Crystal; Method; Remark; Interfacial work of separation [J/m^2]
bilayer TaS2Cl2; ML-r2SCAN+rVV10; this method failed a lab check; 0.228